Machine-learning estimates, not calculations

Within estimated HSE06, Ag on Si's site next to interstitial N in diamond cubic Si in Fd-3m is found to have a pair binding energy (isolated defects minus complex) for Fermi level in the middle of the gap of 1.45 eV.

F on O's site next to interstitial Fe in monoclinic HfO2 in P21/c was studied in ML-predicted HSE06, where its pair binding energy (isolated defects minus complex) for F_O[−] + Fe_i[2−] → (F_O-Fe_i)[3−] equals 0.85 eV.